Machine-learning estimates for materials that may not exist (not first-principles results)

Ba6Sn3BiTe10O3 (P1, #1) by ML-r²SCAN+rVV10 -> vibrational free energy at 200 K -18.4 meV/atom
CsZnBP2O8 (P-1, #2) by ML-r²SCAN -> vibrational free energy at 200 K 83.7 meV/atom